Estimates, from a fitted model

Columns: ML-estimated band gap [eV]; ML-estimated Debye temperature θ_D [K]; ML-estimated formation enthalpy [eV/atom]
GdIn₃S₅.₇Se₀.₃ 1.37 256 -1.1
Ba₄Na₆P₄Pt₃O₂₃ 2.63 347 -2.3
K₀.₉₅Rb₀.₀₅CuSnSe₃ 1.22 179 -0.69
P6₃/mmc Y₁.₉Ho₀.₁O₃ 5.62 481 -3.9
ZnHg₂Se₃ 0.55 173 -0.42
Sr₃Pr₃B₅O₁₅ 5.56 430 -3.3
PrH₅C₄O₈ 5.47 331 -1.4
BN0.98S0.02 5.77 1459 -1.3
LiLa₀.₈₅Nd₀.₁₅SiS₄ 3.63 304 -1.7
Na₂ZnSn₂O₆ 3.53 421 -1.9
BiS₀.₉₆O₀.₀₄I 1.53 135 -0.41
GaP₀.₃₁Sb₀.₆₉ 1.02 310 -0.31
B₂S₃I 2.87 196 -0.41
InH₃NCl₃ 4.49 213 -0.9
Al₀.₁₆In₀.₈₄P 1.78 319 -0.41
P2₁3 Rb₃SbTe₃ 1.65 119 -0.9